Output of a DFT surrogate:

We ran ML-r²SCAN on the TiIr/ZnS(110) interface and found that its γ<sub>int</sub> is 0.47 J/m².

When the MnCoSi/Si(111) interface is calculated with ML-r²SCAN, the γ<sub>int</sub> is 2.31 J/m².

We ran ML-r²SCAN on the ScCu<sub>2</sub>Ga/InAs(110) interface and found that its γ<sub>int</sub> is -0.07 J/m².

When the MgCu<sub>2</sub>/Si(001) interface is calculated with ML-r²SCAN, the γ<sub>int</sub> is 0.70 J/m².

We ran ML-r²SCAN on GdB6 on diamond(111) and found that its γ<sub>int</sub> is 3.34 J/m².

When Ni2In on ZnO(10-10) is calculated with ML-r²SCAN, the γ<sub>int</sub> is 0.69 J/m².

We ran ML-r²SCAN on the TiPt<sub>3</sub>/AlGaAs<sub>2</sub>(110) interface and found that its γ<sub>int</sub> is 0.58 J/m².

When the MoRh<sub>3</sub>/diamond(110) interface is calculated with ML-r²SCAN, the γ<sub>int</sub> is 4.17 J/m².

When the Sc<sub>2</sub>Pt/GaP(001) interface is calculated with ML-r²SCAN, the γ<sub>int</sub> is -0.45 J/m².

When the RhTe<sub>2</sub>/Ge(110) interface is calculated with ML-r²SCAN, the γ<sub>int</sub> is 0.52 J/m².

When the NbO/AlN(000-1) interface is calculated with ML-r²SCAN, the γ<sub>int</sub> is -0.67 J/m².

We ran ML-r²SCAN on the HfGa<sub>2</sub>/GaP(001) interface and found that its γ<sub>int</sub> is 0.81 J/m².

When TiSi2 on ZnTe(001) is calculated with ML-r²SCAN, the γ<sub>int</sub> is 1.08 J/m².

When the Zr<sub>5</sub>Si<sub>3</sub>/GaN(000-1) interface is calculated with ML-r²SCAN, the γ<sub>int</sub> is 0.35 J/m².

We ran ML-r²SCAN on Ta2Se on Si(111) and found that its γ<sub>int</sub> is 0.35 J/m².

When the Pt<sub>3</sub>Si/BAs(001) interface is calculated with ML-r²SCAN, the γ<sub>int</sub> is 0.47 J/m².

We ran ML-r²SCAN on MgPd on BeTe(001) and found that its γ<sub>int</sub> is 0.45 J/m².

When the Hf<sub>2</sub>Au/BeTe(110) interface is calculated with ML-r²SCAN, the γ<sub>int</sub> is 0.64 J/m².

We ran ML-r²SCAN on the WRh<sub>3</sub>/AlN(000-1) interface and found that its γ<sub>int</sub> is 2.35 J/m².

When the YIn<sub>3</sub>/c-BN(001) interface is calculated with ML-r²SCAN, the γ<sub>int</sub> is 3.46 J/m².

When the RuO<sub>2</sub>/Si(001) interface is calculated with ML-r²SCAN, the γ<sub>int</sub> is -4.56 J/m².

When the Ti<sub>2</sub>AlN/AlP(001) interface is calculated with ML-r²SCAN, the γ<sub>int</sub> is -0.08 J/m².

We ran ML-r²SCAN on the Re<sub>2</sub>P/ZnO(000-1) interface and found that its γ<sub>int</sub> is 1.35 J/m².

When the ScAl<sub>3</sub>/6H-SiC(000-1) interface is calculated with ML-r²SCAN, the γ<sub>int</sub> is 1.61 J/m².

We ran ML-r²SCAN on the Ir<sub>2</sub>P/Ge(111) interface and found that its γ<sub>int</sub> is 0.59 J/m².

We ran ML-r²SCAN on the TaPd<sub>2</sub>/ZnSe(001) interface and found that its γ<sub>int</sub> is 1.00 J/m².

When PdGa on SiGe(001) is calculated with ML-r²SCAN, the γ<sub>int</sub> is 0.87 J/m².

When LaIr2 on GaP(001) is calculated with ML-r²SCAN, the γ<sub>int</sub> is 0.10 J/m².

When TiSi on GaSb(001) is calculated with ML-r²SCAN, the γ<sub>int</sub> is 1.15 J/m².

We ran ML-r²SCAN on the Y<sub>2</sub>C/GaN(000-1) interface and found that its γ<sub>int</sub> is -1.21 J/m².

When the ScNi<sub>2</sub>/In<sub>2</sub>AsP(110) interface is calculated with ML-r²SCAN, the γ<sub>int</sub> is -0.03 J/m².

When the Pt<sub>2</sub>Ge/Si(111) interface, with Te segregation is calculated with ML-r²SCAN, the γ<sub>int</sub> is -0.16 J/m².